Values estimated by a neural network for possibly hypothetical materials (not calculations).

At the ML-r²SCAN and r²SCAN+rVV10 level, Be3Zn2TeSe4 in Imm2, No. 44 shows an ε_s of 8.
At the ML-r²SCAN+rVV10 with HSE06 band edges level, the marcasite-type NiSb2(010)/γ-Mg2GeO4(111) interface (remark: this method failed a lab check) shows an electron Schottky barrier of 1.3 eV.
According to ML-r2SCAN meta-GGA, a film of Pd3Mg on a-SiO2 (remark: a learned potential made the glass) has a work of separation W_sep without relaxation of 0.9 J/m².
At the ML-r2SCAN meta-GGA level, amorphous strontium silicon oxynitride (Si/(Sr+Si) = 0.42, N/(N+O) = 0.06) (remark: a learned potential made the glass) shows a per-atom formation energy of -3.1 eV atom⁻¹.
At the ML-RPBE level, the (230) surface of Ag5CuSbSi2 in P212121 shows a ΔE_S (RPBE) of -0.8 eV.
At the ML-r²SCAN+rVV10 level, Cs3K2Rb4Ca6Cl21 in I4/mmm shows a conduction-band effective mass of 0.5 mₑ.
At the ML-r2SCAN meta-GGA level, platinum containing dissolved calcium at 600 kelvin shows a GB segregation free energy of -0.8 eV.
At the ML-r²SCAN+rVV10 level, MgB2O4 in R-3, No. 148 shows a conduction-band effective mass of 0.6 mₑ.
At the ML-r2SCAN meta-GGA level, Pd6AuAl in P4/mmm, No. 123 shows a formation energy from the elements of -0.3 eV atom⁻¹.
At the ML-HSE06 hybrid DFT level, Ba2SrBi6O12 in R-3c shows an ε_inf of 4.5.
According to ML-r2SCAN meta-GGA, Sr5Zn2(BO3)4F2 in P21/c, No. 14 has an ε_s of 9.
At the ML-HSE06 hybrid DFT level, I_{Te} in CdMg7Te8 in F-43m, No. 216 (remark: further charges may be stable) shows an ε(−1/0) − E_v of 2.8 eV.
At the ML-r²SCAN+rVV10 level, Cmc21 BaZnF4(010) on P21/c MoO2(10-1), fit 3 (remark: this method failed a lab check) shows an ideal work of separation of 0.6 J/m².
At the ML-HSE06 hybrid DFT level, Ca16InGa3Sb4 in P213, No. 198 shows an estimated band gap E_g of 0.4 eV.
At the ML-r2SCAN meta-GGA level, a-B0.07P0.16N0.77 (remark: a learned potential made the glass; the modulus is about 15% above a fully relaxed glass's) shows a Young's modulus E of 79 GPa.
According to ML-r2SCAN meta-GGA, Hf3Zr3Al4N5O5 in P63/mmc, No. 194 has a shear modulus of 136 GPa.